MoSe$_{2}$(0001) [P6$_{3}$/mmc]/NaTmS$_{2}$(0001) [R-3m]; ML-r2SCAN+rVV10 (remark: this method failed a lab check); W$_{sep}$: 0.30 J m-2
AlF$_{3}$(01-12) [R-3c]/InGaAs$_{2}$(112) [P-4m2] [zincblende (110)]; ML-r2SCAN+rVV10 (remark: this method failed a lab check); W$_{sep}$: 0.50 J m-2
Cu(110) [Fm-3m]/Mg(0001) [P6$_{3}$/mmc]; ML-r2SCAN+rVV10 (remark: this method failed a lab check); W$_{sep}$: 2.44 J m-2
SrTiO$_{3}$(100) [Pm-3m]/Y$_{3}$Al$_{5}$O$_{12}$(110) [Ia-3d]; ML-r2SCAN+rVV10 (remark: this method failed a lab check); W$_{sep}$: 2.18 J m-2
LiF(100) [Fm-3m]/InSb(110) [F-43m]; ML-r2SCAN+rVV10 (remark: this method failed a lab check); W$_{sep}$: 0.17 J m-2
F-43m GaSb(110) on P63/mmc BN(0001), fit 2; ML-r2SCAN+rVV10 (remark: this method failed a lab check); W$_{sep}$: 0.24 J m-2
La$_{2}$Si$_{2}$O$_{7}$(011) [P2$_{1}$/c]/InP(110) [F-43m]; ML-r2SCAN+rVV10 (remark: this method failed a lab check); W$_{sep}$: 0.69 J m-2
Ia-3 La2O3(110) on I-42d CuBSe2(101); ML-r2SCAN+rVV10 (remark: this method failed a lab check); W$_{sep}$: 1.14 J m-2
Al(100) [Fm-3m]/WO$_{3}$(100) [Pnma]; ML-r2SCAN+rVV10 (remark: this method failed a lab check); W$_{sep}$: 1.59 J m-2
SnO(001) [P4/nmm]/BaGeO$_{3}$(001) [P2$_{1}$2$_{1}$2$_{1}$]; ML-r2SCAN+rVV10 (remark: this method failed a lab check); W$_{sep}$: 0.28 J m-2
Pm-3m YbHg(111) on Amm2 BaTiO3(010); ML-r2SCAN+rVV10 (remark: this method failed a lab check); W$_{sep}$: 1.86 J m-2
CaMg$_{2}$N$_{2}$(0001) [P-3m1]/SrBi$_{2}$Ta$_{2}$O$_{9}$(100) [Cmc2$_{1}$], coincidence cell 2; ML-r2SCAN+rVV10 (remark: this method failed a lab check); W$_{sep}$: 1.58 J m-2
P41212 SiO2(100) on P63/mmc ZrNi3(10-10); ML-r2SCAN+rVV10 (remark: this method failed a lab check); W$_{sep}$: 3.15 J m-2
I41/amd Sn(101) on P63/mmc Ti3SiC2(0001); ML-r2SCAN+rVV10 (remark: this method failed a lab check); W$_{sep}$: 3.27 J m-2
I41/amd Sn(110) on P4/nmm PaAs2(001); ML-r2SCAN+rVV10 (remark: this method failed a lab check); W$_{sep}$: 0.96 J m-2
Ta(110) [Im-3m]/SrV$_{2}$O$_{6}$(100) [Pnma]; ML-r2SCAN+rVV10 (remark: this method failed a lab check); W$_{sep}$: 2.44 J m-2
V$_{3}$Sb(110) [Pm-3n]/SiS$_{2}$(110) [Ibam]; ML-r2SCAN+rVV10 (remark: this method failed a lab check); W$_{sep}$: 2.70 J m-2
AgGaSe$_{2}$(101) [I-42d]/Zn$_{3}$Mo$_{2}$O$_{9}$(001) [P2$_{1}$/m]; ML-r2SCAN+rVV10 (remark: this method failed a lab check); W$_{sep}$: 0.61 J m-2
titanium aluminide (101)/rubidium hexachloroplatinate (111) interface; ML-r2SCAN+rVV10 (remark: this method failed a lab check); W$_{sep}$: 1.29 J m-2
ZrSi$_{2}$(001) [Cmcm]/HfSiO$_{4}$(110) [I4$_{1}$/amd], coincidence cell 2; ML-r2SCAN+rVV10 (remark: this method failed a lab check); W$_{sep}$: 0.92 J m-2
P42/nmc HfO2(100) on P-6m2 MoP(0001); ML-r2SCAN+rVV10 (remark: this method failed a lab check); W$_{sep}$: 2.45 J m-2
Pd(110) [Fm-3m]/Dy$_{2}$O$_{3}$(110) [Ia-3]; ML-r2SCAN+rVV10 (remark: this method failed a lab check); W$_{sep}$: 1.84 J m-2
W(110) [Im-3m]/PtCoO$_{2}$(0001) [R-3m]; ML-r2SCAN+rVV10 (remark: this method failed a lab check); W$_{sep}$: 6.96 J m-2
HfO$_{2}$(001) [P4$_{2}$/nmc]/MoSe$_{2}$(0001) [P6$_{3}$/mmc]; ML-r2SCAN+rVV10 (remark: this method failed a lab check); W$_{sep}$: 0.33 J m-2
B(11-20) [R-3m]/Sm$_{2}$O$_{2}$Te(103) [I4/mmm]; ML-r2SCAN+rVV10 (remark: this method failed a lab check); W$_{sep}$: 1.82 J m-2
BaCu$_{2}$Se$_{2}$(001) [Pnma]/InP(100) [F-43m]; ML-r2SCAN+rVV10 (remark: this method failed a lab check); W$_{sep}$: 1.57 J m-2
PbS(100) [Fm-3m]/TiAl$_{3}$(112) [I4/mmm]; ML-r2SCAN+rVV10 (remark: this method failed a lab check); W$_{sep}$: 1.33 J m-2
ZrSiSe(001) [P4/nmm]/BaTiO$_{3}$(100) [Amm2]; ML-r2SCAN+rVV10 (remark: this method failed a lab check); W$_{sep}$: 0.47 J m-2
NaRhO$_{2}$(0001) [R-3m]/AlAs(110) [F-43m]; ML-r2SCAN+rVV10 (remark: this method failed a lab check); W$_{sep}$: 0.56 J m-2
InGaP$_{2}$(100) [P-4m2] [zincblende (110)]/TaN(100) [Fm-3m]; ML-r2SCAN+rVV10 (remark: this method failed a lab check); W$_{sep}$: 1.43 J m-2
Pm-3m CsCl(110) on Pm-3m SrTiO3(100); ML-r2SCAN+rVV10 (remark: this method failed a lab check); W$_{sep}$: 0.57 J m-2
La$_{2}$O$_{2}$Se(01-11) [P-3m1]/Ba$_{3}$V$_{2}$O$_{8}$(0001) [R-3m], coincidence cell 2; ML-r2SCAN+rVV10 (remark: this method failed a lab check); W$_{sep}$: 0.50 J m-2